Estimates for ideal, clean interfaces

RuTe₂(100) [Pa3̄] covered by SnF₃(100) [Fm3̄m] | ML-r²SCAN+rVV10 | work of separation: 0.5 J m-2
P63/mmc Ru2B3(10-10) on Im-3m W(110) | ML-r²SCAN+rVV10 | work of separation: 5.4 J m-2